Crystal, Symmetry, Theory, Young's modulus E [GPa]
Y2PtSn4, No. 38, ML-r²SCAN, 81
LiTiAl6, Fm-3m, ML-r²SCAN, 157